Properties predicted by machine learning (not simulated directly).

crystal; symmetry; case; functional; remark; result
Gd6MoO12 (gadolinium molybdenum oxide); R-3, No. 148; -; ML-r2SCAN; without LO-TO splitting; highest phonon wavenumber at q = 0 (without LO–TO splitting) 755 cm-1
CuMg2InS4 (copper magnesium indium sulfide); Pmn21, No. 31; temperature: 300; ML-r2SCAN+rVV10; -; direction-averaged phonon thermal conductivity of the isotopically pure crystal at 300 K from the Boltzmann transport equation with r2SCAN 6.8 W/m-K
monolayer Bi2Se3 on HfSiS; -; -; ML-r2SCAN+rVV10; -; unrelaxed work of separation W_sep 0.30 J/m2
K2U2MoSe5O5; P21/c, No. 14; -; ML-r2SCAN; -; bulk modulus B_0 24.9 GPa
CrCo2Ga/3C-SiC(001) interface; -; -; ML-r2SCAN with HSE06 band edges; this method failed a lab check; n-type barrier height 0.45 eV
RbF(100)/Te3SeO8(001) stack, fit 2; -; -; ML-r2SCAN+rVV10; this method failed a lab check; ideal work of separation 0.24 J/m2
ZnAl2Te4(001) contacted by RuAl(110); -; -; ML-r2SCAN+rVV10 with HSE06 band edges; this method failed a lab check; n-type barrier height 1.26 eV
Y3Co2Ge (yttrium cobalt germanide); Pmn21, No. 31; -; ML-r2SCAN; -; predicted energy gap 0.00 eV
amorphous Si25Ge15Se60; -; -; ML-r2SCAN with HSE06's shift; "a learned potential made the glass; this method failed a lab check"; predicted Tauc gap 1.88 eV
Li-Ba-Ag compound LiBa4Ag3; Pmm2, No. 25; neutral Ag monovacancy, Ag-rich; ML-r2SCAN; -; formation energy E_f 0.57 eV
dellaite (Ca6Si3O11(OH)2); -; -; ML-r2SCAN; -; m_e* 0.53 m_e
Sr-Ca-Mg compound Sr6Ca5Mg; Immm, No. 71; -; ML-r2SCAN; -; average linear thermal expansion coefficient at 300 K 20.0 ppm/K